Crystal  Functional  Remark  Work of separation [J m⁻²]
AgCl(100)/Ta2GaC(0001) interface, coincidence cell 2  ML-r²SCAN+rVV10  this method failed a lab check  2.68
Pm-3m Fe4N(100) on P63mc AlN(11-20)  ML-r²SCAN+rVV10  this method failed a lab check  3.11